Neural-network predictions for real and hypothetical materials (not calculations)

When ZnPdAu₂ (P4/mmm) is calculated with ML-r²SCAN, the transverse sound speed is 1.8 km/s.
We ran ML-r²SCAN on Y₄Al₃Ga₃Ag₂ (P1) and found that its colour CIELAB (L*) is 77.
We ran ML-r2SCAN+rVV10 and r2SCAN on Mg3HgS4 (P-43m) and found that its strongest infrared line is 329 cm-1.
We ran ML-r²SCAN on Ca₂Mn₆As₃ (P-62m) and found that its resistivity times mean free path is 47 ×10⁻¹⁶ Ω m².
We ran ML-r²SCAN on Ca₂Zn₁₅Co₉Pt₁₈ (Immm) and found that its states at the Fermi level is 0.35 per eV per atom.
When NiB₆N₂H₄Br₂ (Pmc2₁) is calculated with ML-r2SCAN+rVV10, the Debye temperature of the mean phonon frequency is 1608 K.
When CuInZrSe₂S (Cmcm) is calculated with ML-r²SCAN, the Debye temperature is 256 K.
We ran ML-r²SCAN on TeB₂ (Fddd) and found that its width of hyperbolic range is 0.00 eV.